Rough figures, taken from calculations and perturbed at random.

In the approximate HSE06 description of Be in place of Al or Ga at the interface of Al0.5Ga0.5As on GaAs(001) (1.56×10¹⁴ per cm²), the energy to transfer the dopant from the Al₀.₅Ga₀.₅As interior to the interface is -0.2 eV.
Density functional theory with approximate r²SCAN puts the dopant segregation energy (interface minus Si bulk) for P_Ge or P_Si at the Si₀.₅Ge₀.₅/Si(110) interface (0.6×10¹⁴ per cm²) (remark: the alloy is an ordered stand-in) at -0.1 eV.
For P replacing Ge or Si at the interface between Ge and the Si(001) substrate (0.84×10¹⁴ per cm²), we find the approximate r²SCAN dopant segregation energy (interface minus Si bulk) to be 0.01 eV.
The value we adopt for the approximate HSE06 energy to transfer the dopant from the GaAs interior to the interface of Sc in place of Al or Ga at the interface of Al0.25Ga0.75As on GaAs(001) (1.56×10¹⁴ per cm²) is 0.0 eV.
The approximate HSE06 prediction for the dopant segregation energy (interface minus Si bulk) of Ga in place of Ge or Si at the interface of Ge on Si(001) (1.69×10¹⁴ per cm²) is -0.64 eV.
With the approximate HSE06 functional, the dopant segregation energy (interface minus Si bulk) for the Ge/Si(001) heterojunction with Li incorporated interstitially at the interface (1.69×10¹⁴ per cm²) works out to about -0.03 eV.
If you need the energy to transfer the dopant from the GaSb interior to the interface for nitrogen occupying the antimony site at the boundary between the InAs layer and the underlying GaSb(001) (1.33×10¹⁴ per cm²), approximate r²SCAN gives about -0.4 eV.
The approximate r²SCAN result for the energy to transfer the dopant from the In₀.₅Al₀.₅As interior to the interface of scandium incorporated on aluminum, gallium or indium sites at the interface between In₀.₅Al₀.₅As and the In₀.₅Ga₀.₅As(001) substrate (1.44×10¹⁴ per cm²) is 0.0 eV.
